Estimated by a model fitted to DFT

formula	space group	case	functional	result
anatase TiO2	I41/amd	P on Ti's site next to interstitial Be	estimated DFT-HSE06	binding energy (positive if they attract) (Fermi level at the conduction band's bottom) 0.81 eV
monoclinic hafnium oxide	P2₁/c	oxygen–sodium complex (Oᵢ–Naᵢ)	ML-DFT-HSE06	binding energy (positive if they attract) (Na_i(+1) + O_i(-2) → Na_i–O_i(-1)) 0.95 eV
4H-SiC	P63mc	Zr on Si's site next to interstitial Co	estimated DFT-HSE06	binding energy (positive if they attract) (Zr_Si(0) + Co_i(+1) → Zr_Si–Co_i(+1)) 0.51 eV
beta-silicon nitride	P6₃/m	selenium–oxygen complex (SeN–ON)	estimated DFT-HSE06	binding energy (positive if they attract) (O_N(+1) + Se_N(+1) → O_N–Se_N(+2)) -0.5 eV